Predictions of a model fitted to DFT for real and hypothetical materials (not first-principles results).

With ML-r2SCAN+rVV10, we obtain for amorphous Hf61In17Sn13Ga9 oxide (remark: a learned potential made the glass) a Young's modulus of 136 GPa.
With ML-HSE06 hybrid DFT, we obtain for cubic In8Sb7P in F-43m an estimated band gap of 0.24 eV.
Calculations on KCuO2 in C2/m with ML-r2SCAN meta-GGA yield a formation energy of -1.10 eV/atom.
Calculations on Rh4Si5Se3 in I4mm with ML-r2SCAN meta-GGA yield a phonon-limited resistivity at 300 K of 50 μΩ cm.